* monoclinic ScTaO₄(110)/monoclinic Ca₃WO₆(010): ML-r2SCAN+rVV10 with HSE06 band edges valence offset (film less substrate) -0.15 eV